These calculated values have been blurred a little, so none is exact

Within approximate DFT-r2SCAN, vacancy-mediated zirconium diffusion on the hafnium sublattice in polar orthorhombic HfO2 (charge state -4) (remark: The r2SCAN search in 96 sites also met a path whose top is at only about 2.3 eV) is found to have a migration energy barrier Em parallel to the (0 1 0) plane of 3.17 eV.